## AlHf$_{3}$N$_{5}$(02-21) slab (R-3m)
an ML model of the study of adsorption in HSE06 (starting from r2SCAN+rVV10's structures) results
ΔE_O* (HSE06): 0.5 eV

## O$_{5}$Ta$_{4}$(201) slab (P4$_{2}$/nmc)
ML-RPBE results
Cl adsorption energy (RPBE): -2.2 eV

## Ca$_{2}$Ge$_{2}$OSc$_{2}$(103) slab (I4/mmm)
an ML model of the study of adsorption in HSE06+D4 (starting from r2SCAN+rVV10's structures) results
HSE06+D4 adsorption energy of hydrogen: -0.6 eV

## MgTi3Au2Te12 (P2/m), (100) surface
ML-RPBE results
H adsorption energy (RPBE): 0.4 eV

## B$_{5}$HfMg$_{2}$(0001) slab (R-3m)
ML-r²SCAN results
r2SCAN-calculated adsorption energy E$_{ads}$ for COOH: -1.7 eV

## Bi$_{2}$K$_{3}$O$_{18}$Rh$_{4}$Sr$_{2}$(10-11) slab (R3)
ML-r²SCAN results
hydrogen adsorption energy calculated with the r²SCAN functional: -2.1 eV

## Ba$_{3}$Ir$_{2}$La(010) slab (Cmmm)
ML-RPBE results
HCOO adsorption energy using the revised PBE functional of Hammer, Hansen and Nørskov: -2.8 eV

## MnSb$_{5}$Zr$_{10}$(112) slab (I422)
ML-RPBE results
H adsorption energy (RPBE): -1.1 eV

## ordered Hf$_{0.75}$Zr$_{0.25}$Si(111) slab (Pm-3m)
ML-r²SCAN results
sulfur adsorption energy calculated with the r²SCAN functional: -2.4 eV

## Au$_{2}$La$_{3}$O(310) slab (C2/c)
ML-r²SCAN results
r2SCAN-calculated adsorption energy E$_{ads}$ for NH$_{3}$: -0.9 eV

## Au$_{5}$CaLa$_{4}$(102) slab (P4/mmm)
ML-RPBE results
CH$_{3}$ adsorption energy using the revised PBE functional of Hammer, Hansen and Nørskov: 0.6 eV

## B$_{12}$Bi$_{2}$Ta$_{3}$Ti$_{4}$(0001) slab (P-3m1)
an ML model of the study of adsorption in HSE06+D4 (starting from r2SCAN's structures) results
HSE06+D4 adsorption energy of oxygen: 2.3 eV